Machine-learning estimates, not calculations

Formula; Method; Work of separation [J m-2]
C2/m Ga4GeO8(001) on Fm-3m GeTe(100); estimated r²SCAN+rVV10; 0.49
cubic LaNi2 (111)/hexagonal TaB2 (0001); estimated r²SCAN+rVV10; 4.01